Estimated by a model fitted to DFT

Within surrogate HSE06 hybrid DFT, the boron–fluorine complex (B(C)–F(i)) in 4H-SiC is found to have a pairing energy (positive = bound) for (B(C)-F(i))[0] formed from B(C)[−1] + F(i)[+1] of 1.9 eV.
Cobalt interstitial migration in tetragonal ZrO2 (P4_2/nmc) (singly positive) was studied in ML-estimated r2SCAN meta-GGA, where its migration barrier equals 2.09 eV.
Within ML-HSE06 hybrid DFT, the carbon–manganese complex (C(O)–Mn(Hf)) in m-HfO2 is found to have a pairing energy (positive = bound) for (C(O)-Mn(Hf))[+4] formed from C(O)[+4] + Mn(Hf)[0] of 3.13 eV.
Manganese interstitial migration in rutile GeO2 (P4_2/mnm) (triply positive) was studied in surrogate r2SCAN meta-GGA, where its migration barrier equals 0.87 eV.
Nickel interstitial migration in rutile TiO2 (P4_2/mnm) (singly positive) was studied in ML-predicted HSE06 hybrid DFT, where its migration barrier equals 0.46 eV.
The beryllium–germanium complex (Be(Si)–Ge(Si)) in Si was studied in ML-HSE06 hybrid DFT, where its pairing energy (positive = bound) for Fermi energy at the conduction band edge equals -0.01 eV.
A vacancy of Ga next to interstitial Co in zinc-blende GaAs (F-43m) was studied in ML-HSE06 hybrid DFT (remark: shallow levels aren't counted), where its charge-state transition level (0/−1) referenced to the VBM equals 0.17 eV.
Within ML-estimated HSE06 hybrid DFT, In on Zn's site next to interstitial N in wurtzite ZnO (P63mc) (remark: shallow levels aren't counted) is found to have a charge-state transition level (+1/0) referenced to the VBM of 1.07 eV.
The carbon–silicon complex (C(O)–Si(Al)) in theta-Al2O3 was studied in ML-predicted HSE06 hybrid DFT (remark: shallow levels aren't counted), where its charge-state transition level (+5/+4) referenced to the VBM equals 1 eV.
The boron–carbon complex (B(Al)–C(Al)) in AlN was studied in ML-predicted HSE06 hybrid DFT (remark: shallow levels aren't counted), where its charge-state transition level (0/−1) referenced to the VBM equals 3.91 eV.
Within ML-predicted HSE06 hybrid DFT, Nb on Sn's site next to Ta on Sn's site in rutile SnO2 (P42/mnm) is found to have a pairing energy (positive = bound) for neutral pair from neutral constituents of -0.22 eV.
Within surrogate HSE06 hybrid DFT, B on W's site next to C on W's site in 2H-WS2 (P63/mmc) (remark: shallow levels aren't counted) is found to have a charge-state transition level (0/−1) referenced to the VBM of 0.34 eV.
Within ML-predicted HSE06 hybrid DFT, the molybdenum–chromium complex (Mo(Ga)–Cr(i)) in GaN is found to have a pairing energy (positive = bound) for neutral pair from neutral constituents of 1.22 eV.
Na on Si's site next to interstitial Si in alpha-quartz SiO2 (P3221) was studied in surrogate HSE06 hybrid DFT, where its pairing energy (positive = bound) for (Na(Si)-Si(i))[+2] formed from Na(Si)[0] + Si(i)[+2] equals 4.83 eV.
As migration by the vacancy mechanism in ZnS (F-43m) (zinc-blende, on S's site, paired with a vacancy of S, charge 0) was studied in ML-estimated r2SCAN meta-GGA, where its migration barrier equals 2.24 eV.
The phosphorus–vacancy complex (P(O)–Va(Sn)) in alpha-SnO was studied in estimated HSE06 hybrid DFT, where its pairing energy (positive = bound) for (P(O)-Va(Sn))[−2] formed from P(O)[−1] + Va(Sn)[−2] + h⁺ equals 0.74 eV.